Estimated by a model fitted to DFT

* wurtzite AlN (P63mc), Nb substituting for Al paired with S replacing a N atom: ML-estimated HSE06 binding energy of the complex formed via Nb_Al(0) + S_N(0) → Nb_Al–S_N(0) 1.24 eV